# Values estimated by a neural network

Calculations on VBe2 [P6_3/mmc, hexagonal] with ML-DFT (r2SCAN) yield a Debye temperature of 905 K. With ML-r²SCAN+U, we obtain for Cu2PtF8 [C2/m, monoclinic] a minimum lattice thermal conductivity of 0.80 W/(m K).